Task: estimate the ML-HSE06 result for the point defect S$_{\mathrm{Ni}}$ in NiAl$_{2}$S$_{4}$ (#91) (remark: further charges may be stable).
Answer: (+/0) level relative to the valence band maximum 0.77 eV

Task: estimate the ML-HSE06 result for the point defect Li$_{\mathrm{i}}$ in HfV$_{2}$Co$_{2}$S$_{9}$O$_{8}$ (#2) (remark: further charges may be stable).
Answer: (+/0) level relative to the valence band maximum 1.37 eV